Estimates, from a fitted model

compound | ML-estimated thermal conductivity [W/(m K)]
InAs0.07Sb0.93, 6.9
OsCrP, 11
ZrFe2O5, 6.2
AlMg3Sb3 [P21/c], 2.6
Hg8Cd2Sr3Te13, 0.33
AlNiHf, 15
Cu0.01Ag0.99P15, 3.3
FeCsCO3F, 1.6